# ML estimates for real and hypothetical materials

ML-r²SCAN run on SnNa2Si3O9 (P63/m) finished: mean κ_lat at 300 K with no phonon–isotope scattering (r2SCAN phonon BTE) = 2.35 W/m-K
ML-HSE06 with spin-orbit coupling run on GaHg2AgTe4 (I-42m) finished: estimated energy band gap = 0.35 eV
ML-r2SCAN+rVV10 run on HI2O5F (P1) finished: electron effective mass m* = 1.31 m_0
ML-r²SCAN run on Ge3Sb3Te3As5P4 (Imm2) finished: bulk resistivity at room temperature = 52 μΩ cm
ML-r2SCAN+rVV10 run on CdCaRb2As2 (P-4m2) finished: modulus of rigidity (G) = 16.0 GPa
ML-HSE run on a-Te24.2Mg17.6O42.5N15.7 (remark: a learned potential made the glass) finished: estimated electronic gap counting tail states = 2.97 eV
ML-r2SCAN+rVV10 with HSE06 band edges run on ordered W0.5Mo0.5Se2 (Cmm2), substitutional sulfur on the selenium site (remark: further charges may be stable) finished: (0/-1) defect level above the top of the valence band = 1.51 eV
ML-r²SCAN run on BeKAs (Pnma) finished: ΔEf = -0.53 eV per atom
an ML model of the bands' velocities (r2SCAN, with PBEsol's spin-orbit correction) run on YRuPd2B (P4/mmm) finished: plasma energy ħω_p (r2SCAN) = 2.07 eV
ML-r²SCAN run on PdCaSi (Imm2), (010) surface plane finished: γ_surf = 1.20 J/m2
ML-HSE06+SOC run on In0.8125Al0.125Ga0.0625Sb/In0.125Al0.1875Ga0.6875Sb interface on In0.375Ga0.625Sb(001) (remark: this method failed a lab check) finished: barrier height for holes going from In0.8125Al0.125Ga0.0625Sb to In0.125Al0.1875Ga0.6875Sb = 0.09 eV
ML-r2SCAN+rVV10 run on monolayer α-In2Se3 (octahedral In down) on TiS2 finished: unrelaxed W_sep = 0.25 J/m2
ML-r2SCAN and r2SCAN+rVV10 run on CuCaLi3Te3 (R3m) finished: εs = 11.1
ML-r2SCAN+rVV10 with HSE06 band edges run on GeS (Pnma), N on S's site (remark: further charges may be stable) finished: (0/-1) defect level above the top of the valence band = 0.23 eV
ML-r²SCAN run on YB2 (P6/mmm), (10-11) surface plane finished: E_ads of HCOO (r2SCAN) = -3.73 eV
ML-r²SCAN run on Ba9Si8Se6S4 (Cm) finished: r2SCAN-calculated ε_inf = 6.21